All results below come from a machine-learned surrogate that estimates what the named method would give; none is a calculation or measurement. Some random noise has been added.

Entry for gold at an interstitial site at an interface site in the YSi (CrB type)/SiGe(001) stack (remark: an idealized interface): ML-DFT-r2SCAN segregation energy (negative when the best interface site is more stable than a site inside the semiconductor) = -3.0 eV.
We consider the Cu(111)/shcherbinaite-structured V2O5(001) interface after the addition of 2.4 atoms of phosphorus per square nanometre (remark: this method failed a lab check: a work of adhesion's change between two substrates), for which the ML-r2SCAN+rVV10 work of adhesion (energy per area to part the interface into relaxed surfaces, leaving the impurity where the energy is lower) is about 0.8 J m⁻².
This section concerns nitrogen on a host lattice site at the SiGe3(001) face beneath a layer of a-SiO2 (remark: an idealized interface; a learned potential made the glass), whose segregation energy per dopant atom in ML-DFT-r2SCAN is about -1.49 eV.
With ML-DFT-r2SCAN, the interface segregation energy (referenced to the dopant inside the semiconductor, negative if the best interface site attracts it) for an interstitial palladium atom at the interface that Si(111) forms with Rh (fcc) (remark: an idealized interface) is -1.52 eV.
Result for the K(110)/B-terminated CuAl2-structured Ta2B(001) interface after the addition of 8.2 oxygen atoms per square nanometre (remark: this method has passed no lab check, and failed one on pairs that react), ML-r2SCAN+rVV10 level, relaxed work of separation (cost per unit area of detaching the film, with the impurity on the more favourable face): 1.5 J m⁻².
In ML-r2SCAN+rVV10, the relaxed adhesion energy (work per area to split the interface, minimized over which surface keeps the impurity) associated with the CuPd(110)/GeO2(110) (rutile type) interface with phosphorus at an areal density of 7.5 nm^-2 (remark: this method failed a lab check: a work of adhesion's change between two substrates) is 1.1 J m⁻².
The ML-DFT-HSE06 prediction for the E$_{bind}$ (neutral pair from neutral constituents, isolated defects minus complex) of a $\mathrm{Zn_{N}}$-$\mathrm{C_{N}}$ pair in sinoite (Si$_2$N$_2$O) is 1.6 eV.
The short answer is that the ML-DFT-HSE06 interstitial binding energy (relative to the existing neutral cluster and a distant neutral interstitial, positive if bound) for a single chlorine interstitial added to a cluster of one Ga substituted next to a vacancy in elemental silicon-I is 4.3 eV.
The ML-DFT-HSE06 prediction for the complex binding energy (neutral defects, energy released on pairing) of the (S(i)–Ru(i)) defect complex in anatase (titania) is 2.2 eV.
